Properties predicted by machine learning (not first-principles results):

## O₁₀Ru₂Te₃(221̄) surface in C2/c, No. 15
ML-r²SCAN results
surface energy per unit area: 0.61 J m⁻²